Read every value below as a machine-learned estimate of what the stated method would give, not as a calculation or measurement. Some random noise has been added.

Q: What is the surrogate r2SCAN relaxed adhesion energy (work per area to split the interface, minimized over which surface keeps the impurity) for copper(111) on anti-rutile-type dititanium nitride (111) with 1.2e15 phosphorus atoms per square centimetre between them (remark: not checked against measurements)? A: about 1.2 J/m^2.
For a defect pair of Co incorporated on the Ge sublattice and Ni incorporated on the Si sublattice in zinc-blende Si0.5Ge0.5 (F-43m, chemically ordered alloy), the surrogate HSE06 pair binding energy for neutral defects (positive means attraction) is 0.2 eV.
If you need the interfacial work of separation for the hafnium(0001)-on-rock salt-type lithium chloride (001) interface carrying 4.7e14 atoms/cm² of nitrogen (remark: not checked against measurements), surrogate r2SCAN gives 0.55 J/m^2.
Note that the surrogate r2SCAN segregation energy for gallium at a site normally held by Si at an interface site in the zirconium monosilicide/silicon(110) stack (remark: an idealized interface) is about -0.6 eV.
With surrogate r2SCAN, the segregation energy (minimum dopant energy over interface sites minus its energy within the semiconductor) for substitutional tellurium at the junction of lutetium monosilicide (CrB type) and SiGe(001) (remark: an idealized interface) is -0.4 eV.
Surrogate HSE06 capture energy (drop in energy on adding one neutral interstitial to the neutral cluster) for the vacancy-dopant cluster Se4V in Si-I after capturing an interstitial molybdenum atom: 0.5 eV.
For the gold(111)/Ti-terminated 211 MAX-type Ti2SC(0001) junction incorporating oxygen at a coverage of 2/3 ML (remark: not checked against measurements), the impurity-modified work of separation at the surrogate r2SCAN level of theory is 0.38 J/m^2.
